Surrogate-model predictions

Task: estimate the ML-r2SCAN+rVV10 result for B2 NdCd(100) on top of rhombohedral Sr<sub>2</sub>NBr(0001) (remark: this method failed a lab check: work of separation).
Answer: work of separation 0.7 J/m²

Q: What does ML-r2SCAN+rVV10 give for TiAl3-type NbGa<sub>3</sub>(001) on top of tetragonal Ta<sub>2</sub>B(001)?
A: The work of separation is 4.4 J/m².

Q: What does ML-r2SCAN+rVV10 give for α-W(100) on top of tetragonal NbP(103)?
A: The work of separation is 4.5 J/m².

Task: estimate the ML-r2SCAN+rVV10 result for P63/mmc Nb4AlC3(0001) on F-43m InP(111)A (remark: this method failed a lab check: work of separation).
Answer: work of separation 3.1 J/m²